According to ML-r2SCAN+U, Mn3(GdO3)2 (Pnnm, no. 58) has a hole effective mass of 4.3 m0.
According to ML-DFT-r2SCAN, the Ag3Sb/GaN(000-1) interface has an interface energy E_int of 1.39 J m⁻².
According to ML-HSE06 + SOC, the junction between AlGaN (Al content 18.75%) and In0.25Al0.4375Ga0.3125N on a (10−10) In0.375Al0.625N substrate (remark: this method failed a lab check) has a conduction band offset (In0.25Al0.4375Ga0.3125N relative to Al0.1875Ga0.8125N) of -0.26 eV.
At the ML-DFT-r2SCAN level, the Cu2As/CdSe(10-10) interface shows an interface energy E_int of 0.43 J m⁻².
At the ML-DFT-r2SCAN level, a neutral Li vacancy (VLi) in LiRuSi (P63/mmc, no. 194) (Li-rich chemical potentials) shows a formation enthalpy of 0.94 eV.
According to ML-r2SCAN+rVV10, BaNd2MnS5 (I4/mcm, no. 140) (temperature: 300) has a direction-averaged phonon thermal conductivity of the isotopically pure crystal at 300 K from the Boltzmann transport equation with r2SCAN of 1.32 W/m-K.
At the ML-r2SCAN with HSE06 band edges level, the Pt3Si/β-Ga2O3(001) interface (remark: this method failed a lab check) shows a Schottky barrier Φn of 0.82 eV.
At the ML-r2SCAN+rVV10 level, a P-6m2 NbN(10-11)/P42/nmc HfO2(001) stack (remark: this method failed a lab check) shows an interfacial work of separation of 2.75 J m⁻².
At the ML-DFT-PBEsol level, hexagonal ScRuSi shows a ρ(300 K) of 70 μΩ·cm.
According to ML-r2SCAN+rVV10 with HSE06 band edges, a Mg vacancy (VMg) in MgCd4Te5 (I-4m2, no. 119) (optimal growth conditions for forming the defect) (remark: further charges may be stable) has an E_form (EF at midgap) of 1.22 eV.
At the ML-r2SCAN+rVV10 level, amorphous C65Co35 at 2.406 g/cm³ (remark: a learned potential made the glass) shows a Young's modulus E of 245 GPa.
At the ML-DFT-HSE06 level, a-Si30.3Al8.5O36.7N24.5 (remark: a learned potential made the glass) shows a predicted Eg including tail states of 4.63 eV.
At the ML-r2SCAN+rVV10 level, R-3m PtCoO2(11-20) on F-43m HfPdSn(100) (remark: this method failed a lab check) shows an interfacial work of separation of 2.79 J m⁻².
At the ML-r2SCAN+rVV10 level, ML MoSSe (Se side down) contacted by Ta2Se shows an unrelaxed W_sep of 0.34 J m⁻².
According to ML-r2SCAN+rVV10, Ca(001)/rock salt-type ZrN(001) (remark: this method failed a lab check) has an interfacial work of separation of 1.18 J m⁻².
According to ML-DFT-r2SCAN, the Mn6GeSi (1 1 1) surface (Amm2, no. 38) has a surface energy of 1.54 J m⁻².